Estimates for ideal, clean interfaces

compound, functional, remark, work of separation [J/m²]
YbPd(111) on HfSiS(001), surrogate r2SCAN+rVV10, -, 1.55
barium stannate (100) on ScNiSb(110), surrogate r2SCAN+rVV10, -, 2.47
ZrRh3(110) on sodium selenide (110), surrogate r2SCAN+rVV10, this method failed a lab check: work of separation, 1.35
nickel diantimonide (010) on pentatitanium trisilicide (10-10), surrogate r2SCAN+rVV10, -, 2.67
Fm-3m YSe(100) on P21/c Pd7Se2(001), surrogate r2SCAN+rVV10, -, 2.39
Pm-3m PrHg(110) on Fm-3m CaF2(110), surrogate r2SCAN+rVV10, this method failed a lab check: work of separation, 1.1
CaAgP(10-10) on cubic hafnium oxide (111), surrogate r2SCAN+rVV10, -, 1.04
Cmcm V2B3(010) on Pa-3 PdAs2(110), surrogate r2SCAN+rVV10, -, 3.39